Estimates, from a fitted model

Columns: ML-estimated E_g [electron volts]; ML-estimated bulk modulus [GPa]
CsHg$_{0.6}$Ge$_{0.4}$I$_3$ 1.3, 13.5
FeCu$_2$B$_2$O$_6$ 2.3, 103
Sr(BrO$_3$)$_2$ 5.3, 31.9
Cs(YS$_2$)$_2$ 2.6, 47.7
Ba$_6$AgBiS$_6$Se$_2$ 1.9, 43.5
Bi$_{1.99}$Nd$_{0.01}$MoO$_6$ 2.5, 51
P63mc Hg3AsO4F 2.8, 74
Ag2CuO2 1.0, 95
TaAsRu 1.1, 199
In$_5$SnAs$_3$Te 0.29, 52
Na$_{1.8}$Se$_{0.98}$S$_{0.02}$ 2.2, 26.9
SrGa$_2$S$_4$ 4.0, 40.9
Nd$_{0.7}$Sr$_{0.3}$NiO$_2$ 1.3, 121
SrMnH$_4$Br$_2$O$_3$ 4.6, 31.1
KMgAs$_3$O$_9$ 5.0, 59
Sn0.35Ca0.65Se 1.8, 47.5